Estimates for ideal, clean interfaces

* Pnma SrCO3(001) on P63/mmc Sc2O2S(0001): ML-estimated r²SCAN+rVV10 separation work 0.54 J m⁻²
* tetragonal Ti2N(110)/cubic BaS(100) interface: ML-estimated r²SCAN+rVV10 (remark: this method failed a lab check: work of separation) separation work 1.26 J m⁻²
* Immm Ti3B4(001) on F-43m GaSb(110): ML-estimated r²SCAN+rVV10 (remark: this method failed a lab check: work of separation) separation work 2.15 J m⁻²
* cubic BaNbO3(100)/orthorhombic BaTiO3(100) interface: ML-estimated r²SCAN+rVV10 (remark: this method failed a lab check: work of separation) separation work 3.06 J m⁻²
* cubic YH2(111)/hexagonal ZrTe(10-11) interface: ML-estimated r²SCAN+rVV10 separation work 1.64 J m⁻²
* monoclinic Li3TaO4(001)/orthorhombic SiSe2(010) interface: ML-estimated r²SCAN+rVV10 separation work 0.31 J m⁻²
* P4mm BaTiO3(110) on Pm-3m PbTiO3(110): ML-estimated r²SCAN+rVV10 separation work 2.83 J m⁻²
* Cmcm V2B3(010) on R3m BaTiO3(11-20): ML-estimated r²SCAN+rVV10 (remark: this method failed a lab check: work of separation) separation work 1.91 J m⁻²